Estimates, from a fitted model

For each compound: ML-estimated Young's modulus [GPa]; ML-estimated thermal conductivity [W/m·K]
SrTm<sub>2</sub>Al<sub>2</sub>O<sub>7</sub>: 270, 3.49
Al1.9Ni0.1O3: 360, 14.7
Mn3Si0.51Ge0.49C2: 260, 5.4
Fe<sub>0.83</sub>Ni<sub>0.17</sub>: 180, 72
Dy<sub>3</sub>Ta<sub>0.41</sub>Nb<sub>0.59</sub>O<sub>7</sub>: 200, 1.03
Ta<sub>0.1</sub>Sn<sub>0.9</sub>: 60, 14.2
Ta<sub>0.2</sub>F<sub>0.8</sub>C: 24, 3.79
Ti<sub>0.6</sub>Si<sub>0.4</sub>Fe<sub>0.14</sub>N<sub>0.77</sub>: 330, 10.1
Ta3Mo2Si3: 330, 15.9
CMo: 546, 130
Sn<sub>6</sub>P<sub>6</sub>Pb<sub>2</sub>O<sub>29</sub>: 120, 2.78
YPd<sub>2</sub>: 130, 24.0
TaNbLa2O8: 150, 2.14
Ti<sub>0.63</sub>CW<sub>0.37</sub>: 521, 30.4
ZrTa<sub>2</sub>: 90, 16.3
V<sub>3</sub>N<sub>5</sub>: 240, 15.3
Ho<sub>3</sub>Na<sub>2</sub>: 25, 11.2
Ru<sub>3</sub>B: 310, 17.7
YbSP: 120, 2.82
Nb<sub>1.68</sub>Mn<sub>1.32</sub>: 220, 19.7
BaSm: 24, 9.4
Cs<sub>4</sub>Ba(GeSe<sub>3</sub>)<sub>2</sub>: 24, 0.484
HfC<sub>0.582</sub>Au<sub>0.388</sub>: 250, 23.9
Al<sub>0.768</sub>Ge<sub>0.032</sub>Co<sub>6.32</sub>W<sub>0.88</sub> (Pm-3m, No. 221): 260, 20.9